Machine-learning estimates, not calculations

We ran ML-estimated r²SCAN+rVV10 on BAsO4 (100) [I-4] covered by Ti5Al2C3 (0001) [R-3m] (remark: this method failed a lab check: work of separation) and found that its ideal work of separation is 4.04 J/m^2. We ran ML-estimated r²SCAN+rVV10 on the Pb (001)/tetragonal zirconia-type HfO2 (001) interface (remark: this method failed a lab check: a work of adhesion's change between two substrates) and found that its ideal work of separation is 0.46 J/m^2. We ran ML-estimated r²SCAN+rVV10 on Im-3m Fe(110) on C2/m NbSb2(10-1) and found that its ideal work of separation is 2.4 J/m^2. When the Re (0001)/Ta-terminated TaB2 (0001) interface is calculated with ML-estimated r²SCAN+rVV10 (remark: this method has passed no lab check, and failed one on pairs that react), the ideal work of separation is 5.7 J/m^2. When Ir (100) [Fm-3m] covered by Al (110) [Fm-3m] is calculated with ML-estimated r²SCAN+rVV10, the ideal work of separation is 6 J/m^2. We ran ML-estimated r²SCAN+rVV10 on Li2O (111) [Fm-3m] covered by MgSe (100) [Fm-3m] and found that its ideal work of separation is 0.46 J/m^2. We ran ML-estimated r²SCAN+rVV10 on ZrPtGe (101) [Pnma] covered by SrSn (001) [Cmcm] and found that its ideal work of separation is 1.75 J/m^2. When WN (10-10) [P-6m2] covered by ScGe (010) [Cmcm] is calculated with ML-estimated r²SCAN+rVV10, the ideal work of separation is 2.25 J/m^2. When Ge (100) [Fd-3m] covered by In (110) [I4/mmm] is calculated with ML-estimated r²SCAN+rVV10 (remark: this method failed a lab check: work of separation), the ideal work of separation is 1.36 J/m^2. When I4/mmm TiAl3(101) on P-62m Pd2Si(11-21) is calculated with ML-estimated r²SCAN+rVV10, the ideal work of separation is 3.64 J/m^2. We ran ML-estimated r²SCAN+rVV10 on Re (10-11) [P63/mmc] covered by Ti3SiC2 (0001) [P63/mmc] and found that its ideal work of separation is 5.71 J/m^2. We ran ML-estimated r²SCAN+rVV10 on Pm-3m HoHg(100) on P-31c Ti6O(0001) and found that its ideal work of separation is 3.25 J/m^2. We ran ML-estimated r²SCAN+rVV10 on Pnma SrSnO3(001) on Fm-3m Li2S(110) and found that its ideal work of separation is 1.38 J/m^2. We ran ML-estimated r²SCAN+rVV10 on I-42d CuAlTe2(001) on C2/m BaBiO3(010) and found that its ideal work of separation is 0.89 J/m^2. When BaMg2P2 (0001) [P-3m1] covered by InTe (100) [Fm-3m] is calculated with ML-estimated r²SCAN+rVV10 (remark: this method failed a lab check: work of separation), the ideal work of separation is 0.63 J/m^2. When Rb2Te (111) [Fm-3m] covered by CaIn2P2 (0001) [P63/mmc] is calculated with ML-estimated r²SCAN+rVV10, the ideal work of separation is 0.56 J/m^2.